Surrogate-model predictions

formula; functional; remark; work of separation [J/m²]
tetragonal tin(110) on rhombohedral RbLaS₂(101̄4); surrogate r²SCAN+rVV10; this method failed a lab check: work of separation; 0.46
monoclinic molybdenum dioxide (100) on hexagonal zirconium monotelluride (101̄1); surrogate r²SCAN+rVV10; -; 2.76
cubic TiIr₃(111) on cubic LaRu₂(111); surrogate r²SCAN+rVV10; -; 3.82
hexagonal technetium(101̄1) on cubic gold(111); surrogate r²SCAN+rVV10; -; 3.49
magnesium(0001)/zirconia(001) (baddeleyite structure) stack; surrogate r²SCAN+rVV10; this method failed a lab check: a work of adhesion's change between two substrates; 1.01
rhombohedral sodium azide (011̄2) on orthorhombic potassium sulfate (001); surrogate r²SCAN+rVV10; -; 0.3
tantalum nitride (112̄0) [P6̄2m] on cubic palladium(100); surrogate r²SCAN+rVV10; -; 2.48
Pnma TiB(101) on Pmn21 Cu2ZnSiS4(010); surrogate r²SCAN+rVV10; this method failed a lab check: work of separation; 2.52